At the ML-DFT-r2SCAN level, GdSi (No. 62) shows a predicted band gap of 0.0 eV. At the ML-r²SCAN+rVV10 level, amorphous Ta31Sn9Te60 (remark: a learned potential made the glass) shows a formation energy of -0.2 eV/atom. At the ML-DFT-r2SCAN level, IrP₂O₅(10-1) (No. 5) shows a work function of 5.8 eV. According to ML-DFT-r2SCAN, CuGd₆Se₃S₂ (No. 12) has a bulk modulus of 77 GPa. At the ML-r²SCAN+rVV10 level, KBrCl(100) (No. 12) shows an ionization energy of 6.6 eV. According to an ML model of the study of a defect (r²SCAN, against HSE06's band edges), the H interstitial in Zn₄Ga₃Al₅O₁₆ (No. 155) (remark: further charges may be stable) has a defect's formation energy in mid-gap, under the growth that favours it of 0.8 eV. At the ML-r²SCAN+rVV10 level, an Al (111)/Pd₅B₂ (100) junction (remark: this method failed a lab check) shows a work of separation of 3.5 J/m². At the ML model of a dielectric-dependent hybrid + SOC level, the KTa₀.₅Nb₀.₅O₃–LaGa₀.₅Sc₀.₅O₃ heterointerface, (001) orientation, at the in-plane lattice constant of La₀.₅Bi₀.₅Ga₀.₇₅In₀.₂₅O₃ (remark: this method failed a lab check) shows a hole barrier from the first layer into the second of 0.0 eV. At the ML-DFT-r2SCAN level, Tc₃Si(110) (No. 121) shows a work function of 4.5 eV. At the ML-r²SCAN with HSE06 band edges level, NbH₂ on 6H-SiC (000-1) (remark: this method failed a lab check) shows an electron barrier of 1.0 eV. At the ML-HSE06 + SOC level, the In₀.₃₇₅Ga₀.₆₂₅As₀.₈₁₂₅Sb₀.₁₈₇₅–Hg₀.₆₈₇₅Mg₀.₃₁₂₅S₀.₃₇₅Se₀.₆₂₅ heterointerface, (001) orientation, at the in-plane lattice constant of InP (remark: this method failed a lab check) shows an electron barrier from the first layer into the second of -0.4 eV. At the ML-r²SCAN+rVV10 level, Mg₂ZnCl₆ (No. 162) shows a mean electron effective mass of 0.5 m_e. According to ML-DFT-r2SCAN, CdAl₄O₇(130) (No. 63) has an ionization energy of 6.5 eV. At the ML-r²SCAN+rVV10 level, a-Si₀.₄₃P₀.₃₆Sr₀.₂₁O₁.₉₇ (remark: a learned potential made the glass) shows a Young's modulus of 51 GPa. According to ML-r²SCAN+rVV10, Ta3PtN (Cmcm) has a bulk modulus of 281 GPa. At the ML-r²SCAN+rVV10 level, ScRhSi₂(001) (No. 62) shows a work function of 4.1 eV.